Estimates, from a fitted model

Columns: ML-estimated fundamental gap [eV]; ML-estimated bulk modulus [GPa]
In0.46Ga0.54As is 0.78, 66
MgGeSb2 is 0.88, 49.0
Cs2CdSnSe4 is 2.31, 17.0
RbVPbO4 is 3.07, 30.2
KPdSeO4F is 1.96, 25.5
MnCd(CoO2)4 is 1.23, 192
Dy2ZnSe4 is 1.83, 61
MnTi2(IO5)2 is 2.36, 70
Nd2ZnS4 is 2.61, 69
Si(ZnSe2)2 is 2.96, 48.6
tetragonal AgTl0.35In2Cu0.65Se4 (I-42d) is 1.01, 46.9
Na3La2Ta3N8 is 2.04, 120
Pb0.22Cd0.78I2 is 2.87, 16.7
cubic Cs2LiInBr6 (Fm-3m) is 3.77, 17.4
Pr0.8Y0.2CrO3 is 3.02, 192
Na0.5Rb0.5LiYb2Cl8 is 3.89, 25.5
CaGeS3 is 2.91, 39.7
Li0.2Cu5.8PS5Cl is 2.32, 71
CeMgAgAs2 is 0.67, 61
ErMn0.6Fe0.4O3 is 1.31, 172
cadmium germanium nitride is 2.24, 164
InMnN3 is 1.34, 119
Ba0.4Ca0.6O is 5.44, 93
Cmce Ag2ZrCl2(SO3)2 is 3.39, 32.8
ZnCu2Si0.82Sn0.18S4 is 2.56, 89
DyMg3ScS6 is 2.82, 65
AgMnAsS3 is 1.96, 40.9
MoS0.7Se1.3 is 1.67, 50.1
K3Co2SbS6 is 1.56, 24.7
Bi4BrCl3O3.92S0.08 is 2.92, 51
Ba0.93Mg0.07S is 3.63, 47.7
monoclinic CaTe2.82W0.18O8 (C2/c) is 3.36, 55